Learned estimates of DFT results (not calculations).

* Cs2Cd2InGaF12 (P2): ML-r2SCAN shifted to the HSE06 gap refractive index at long wavelengths 1.477